Machine-learning estimates, not calculations

{"compound": "technetium(10-10)/beryllium oxide (10-10)", "method": "ML-estimated r2SCAN+rVV10", "remark": "this method failed a lab check: work of separation", "separation work [J/m^2]": 2}